ML-r²SCAN+rVV10 with HSE06 band edges gives monolayer WSSe (Se side down) on a NbN(100) electrode (remark: this method failed a lab check) a barrier height Φ$_{Bn}$ of 0.35 eV.

ML-DFT-r2SCAN predicts that Ti3KN4 (space group Pmc2_1) has a predicted band gap E$_g$ of 0.00 eV.

ML-DFT-r2SCAN gives tetragonal Zr$_3$Mn$_2$Ag$_6$Sn (space group P4/mmm, #123) an electron-phonon resistivity at 300 K of 42.7 μΩ·cm.

ML-r²SCAN+rVV10 predicts that monoclinic In$_3$Zn$_2$SbSeS$_7$ (space group Cm, #8) (remark: without LO-TO splitting) has a top zone-centre optical mode of 342 cm⁻¹.

ML-HSE06 with spin–orbit coupling predicts that the interface of In$_{0.1875}$Al$_{0.8125}$As$_{0.625}$Sb$_{0.375}$ with AlSb$_{0.75}$As$_{0.25}$ on InAs(001) (remark: this method failed a lab check) has a VBM of the first layer relative to the second layer of -0.05 eV.

ML-r²SCAN with HSE06 band edges predicts that a Sb-for-Te substitution in orthorhombic Sr$_6$GeTe$_4$At$_6$Ru (space group Pbca, #61) (under the most favorable growth conditions for the defect) (remark: further charges may be stable) has a formation energy (E$_F$ = E$_g$/2) of 1.23 eV.

ML-DFT-HSE06 gives monoclinic Ba$_3$ScSb$_3$ (space group P2$_1$/c, #14) a heat of formation of -1.22 eV atom⁻¹.

ML-r²SCAN+rVV10 gives ZrTe$_3$(001) on top of GaSe(0001) (P6$_3$/mmc) (remark: this method failed a lab check) an interfacial work of separation of 0.26 J m⁻².

ML-DFT-PBEsol gives cubic Mn$_4$As$_3$ (space group I-43d, #220) a G-modulus of 61 GPa.

ML-r²SCAN+rVV10 with HSE06 band edges gives GaPO$_4$(10-10) covered by Sr$_2$Si(100) a VBM of the film relative to the substrate of 5.50 eV.

ML-r²SCAN+rVV10 with HSE06 band edges gives a LuS(100) contact on monoclinic Al$_2$O$_3$(100) (remark: this method failed a lab check) a barrier height Φ$_{Bn}$ of 0.91 eV.

ML-DFT-PBEsol gives the (31-1) surface of monoclinic Ti$_5$Te$_2$ (space group C2/c, #15) an electron work function of 3.69 eV.

ML-DFT-r2SCAN predicts that germanium in copper at 800 K has a Gibbs energy of GB segregation of -0.38 eV.

an ML model of a learned potential gives a-(SrO)$_{0.475}$(SiO$_2$)$_{0.42}$(Sc$_2$O$_3$)$_{0.105}$ a dens. of 3.65 g/cm3.

ML-DFT-HSE06 predicts that a N-for-O substitution in tetragonal Sr$_4$CaO$_5$ (space group I4/m, #87) (remark: further charges may be stable) has a (0/-) thermodynamic transition level above the valence band edge of 2.56 eV.

ML-DFT-r2SCAN gives orthorhombic SrYAuSi$_3$ (space group Fmmm, #69) an electron-phonon resistivity at 300 K of 45.0 μΩ·cm.

ML-r²SCAN+rVV10 gives trigonal ZnCd$_4$Ge$_2$Te$_4$Se$_3$ (space group P3m1, #156) a heat of formation of -0.43 eV atom⁻¹.

ML-r²SCAN+rVV10 predicts that orthorhombic CsCeCuO$_3$ (space group Cmcm, #63) has a G-modulus of 22.4 GPa.

ML-r²SCAN with HSE06's shift predicts that amorphous Ta80Co16Hf4 oxide (remark: a learned potential made the glass; this method failed a lab check) has a predicted optical band gap (Tauc) of 4.55 eV.

ML-DFT-r2SCAN gives a-(ZnO)$_{0.622}$(TeO$_2$)$_{0.255}$(SiO$_2$)$_{0.102}$(In$_2$O$_3$)$_{0.02}$ (remark: a learned potential made the glass) a total dielectric constant (electronic + ionic) of 13.3.

ML-r²SCAN+rVV10 predicts that Cu$_3$Au(111)/ThH2-structured Pt$_2$Si(112) (remark: this method failed a lab check) has an interfacial work of separation of 2.92 J m⁻².

ML-r²SCAN with HSE06 band edges predicts that S on Ba's site in Mg3BaS4 (space group Pmn21) (remark: further charges may be stable) has a (0/-) thermodynamic transition level above the valence band edge of 1.89 eV.

an ML model of the study of adsorption in HSE06+D4 (starting from r²SCAN's structures) predicts that the (010) surface of orthorhombic Y$_2$Se$_3$ (space group Fddd, #70) has a HSE06+D4 adsorption energy of sulfur of -0.20 eV.

ML-r²SCAN+rVV10 gives Ag(111)/Si-terminated W5Si3-structured Mo$_5$Si$_3$(110) (remark: this method failed a lab check) an interfacial work of separation of 2.07 J m⁻².